Lab notebook, p. 12: Si0.15Ge0.85 (#206), ML-estimated cell parameter a = 7.47 Å